Rough figures, taken from calculations and perturbed at random

Task: estimate the approximate HSE06 result for Mn on Ga's site next to interstitial N in wurtzite GaN (space group P63mc).
Answer: trap level E_t − E_v (+2/+1) 0.07 eV

Q: What does approximate HSE06 give for P on Si's site next to a vacancy of Ge in zinc-blende SiGe (space group F-43m) (an ordered alloy) (remark: P_Si–v_Ge(-1) can rearrange into a lower defect; P_Si–v_Ge(-2) can rearrange into a lower defect)?
A: The trap level E_t − E_v (-1/-2) is 0.68 eV.

Task: estimate the approximate HSE06 result for Zn on Ga's site next to a vacancy of Ga in InGaZnO4 (space group P2/m) (an ordered alloy) (remark: the host may rearrange around Zn_Ga–v_Ga(+2); Zn_Ga–v_Ga(+2) has rearranged away from the named sites; Zn_Ga–v_Ga(+1) can rearrange into a lower defect; the host may rearrange around Zn_Ga–v_Ga(+1)).
Answer: trap level E_t − E_v (+2/+1) 0.5 eV

Q: What does approximate HSE06 give for La on Hf's site next to Ta on Hf's site in HfO2 (space group Pca21) (remark: some electrons of La_Hf–Ta_Hf(-4) may be the host's own; La_Hf–Ta_Hf(-4) may not be converged)?
A: The trap level E_t − E_v (-3/-4) is 5.6 eV.

Q: What does approximate HSE06 give for Al on Ge's site next to N on O's site in α-quartz GeO2 (space group P3121)?
A: The acceptor ionization energy (0/-1) is 2.48 eV.

Task: estimate the approximate HSE06 result for Si on Al's site next to a vacancy of La in rhombohedral LaAlO3 (space group R-3c) (remark: the host may rearrange around Si_Al–v_La(+2); a lower state of Si_Al–v_La(+2) may be missing; the host may rearrange around Si_Al–v_La(+1)).
Answer: trap level E_t − E_v (+2/+1) 0.25 eV

Task: estimate the approximate HSE06 result for a vacancy on the antimony sublattice (VSb) in zinc-blende gallium antimonide (remark: v_Sb can rearrange into a lower defect; at or just beyond a band edge in HSE06).
Answer: trap level E_t − E_v (+3/+1) 0.35 eV

Task: estimate the approximate HSE06 result for the germanium–oxygen complex (Ge_La–Oᵢ) in hexagonal lanthana (space group P3̄m1, no. 164).
Answer: trap level E_t − E_v (+2/+1) 0.85 eV

Q: What does approximate HSE06 give for the chlorine–magnesium complex (ClO–MgZr) in monoclinic zirconium dioxide (space group P2₁/c, no. 14) (remark: the host may rearrange around Cl_O–Mg_Zr(+1))?
A: The trap level E_t − E_v (+3/+1) is 0.86 eV.

Task: estimate the approximate HSE06 result for the oxygen–phosphorus complex (OC–PC) in diamond (carbon).
Answer: acceptor ionization energy (0/-1) 2.11 eV

Task: estimate the approximate HSE06 result for C on O's site next to Si on Al's site in alpha-Al2O3 (space group R-3c).
Answer: trap level E_t − E_v (+1/0) 3.42 eV

Q: What does approximate HSE06 give for Ti on W's site in 2H-WSe2 (space group P63/mmc)?
A: The acceptor ionization energy (0/-1) is 0.22 eV.

Task: estimate the approximate HSE06 result for the aluminum–nitrogen complex (AlIn–NO) in bixbyite indium(III) oxide.
Answer: trap level E_t − E_v (+1/0) 2.26 eV

Task: estimate the approximate HSE06 result for the carbon–nitrogen complex (CO–NO) in monoclinic ordered Hf₀.₅Zr₀.₅O₂ (space group Pc, no. 7) (ordered alloy structure) (remark: the host may rearrange around C_O–N_O(+7); C_O–N_O(+7) may not be converged; C_O–N_O(+5) may not be converged; a level of C_O–N_O may be missing).
Answer: trap level E_t − E_v (+7/+5) 1.11 eV

Q: What does approximate HSE06 give for Si on B's site next to a vacancy of N in BN (space group F-43m)?
A: The trap level E_t − E_v (+1/0) is 2.9 eV.

Task: estimate the approximate HSE06 result for the tellurium–hydrogen complex (Te_As–Hᵢ) in CuAu-type In₀.₅Ga₀.₅As (ordered alloy structure) (remark: the host may rearrange around Te_As–H_i(0)).
Answer: trap level E_t − E_v (+2/0) 0.56 eV

Q: What does approximate HSE06 give for a vacancy of N next to interstitial H in beta-Si3N4 (space group P63/m) (remark: v_N–H_i(-4) may not be converged; at or just beyond a band edge in HSE06)?
A: The trap level E_t − E_v (-3/-4) is 5.79 eV.

Q: What does approximate HSE06 give for the sulfur–zinc complex (SN–ZnAl) in wurtzite aluminum nitride (remark: at or just beyond a band edge in HSE06)?
A: The acceptor ionization energy (0/-1) is 4.98 eV.

Q: What does approximate HSE06 give for C on N's site next to a vacancy of N in Si2N2O (space group Cmc21) (remark: C_N–v_N can rearrange into a lower defect; at or just beyond a band edge in HSE06)?
A: The trap level E_t − E_v (-2/-3) is 7.02 eV.

Q: What does approximate HSE06 give for the boron–vacancy complex (BC–VSi) in 4H-silicon carbide (remark: B_C–v_Si(-1) can rearrange into a lower defect; B_C–v_Si(-2) can rearrange into a lower defect; B_C–v_Si can rearrange into a lower defect)?
A: The trap level E_t − E_v (-1/-2) is 2.56 eV.

Q: What does approximate HSE06 give for the gallium–vacancy complex (GaAs–VAs) in zinc-blende gallium(III) arsenide (remark: Ga_As–v_As(-3) can rearrange into a lower defect; Ga_As–v_As can rearrange into a lower defect)?
A: The trap level E_t − E_v (-1/-3) is 1.3 eV.

Task: estimate the approximate HSE06 result for B on Mg's site next to Li on Mg's site in MgO (space group Fm-3m).
Answer: acceptor ionization energy (0/-1) 6.41 eV

Task: estimate the approximate HSE06 result for the arsenic–vacancy complex (AsTe–VTe) in cubic cadmium telluride (remark: the host may rearrange around As_Te–v_Te(-1)).
Answer: trap level E_t − E_v (+1/-1) 1.67 eV

Q: What does approximate HSE06 give for the tin–iron complex (Sn_Si–Feᵢ) in diamond cubic silicon (space group Fd3̄m, no. 227)?
A: The trap level E_t − E_v (+1/0) is 1.14 eV.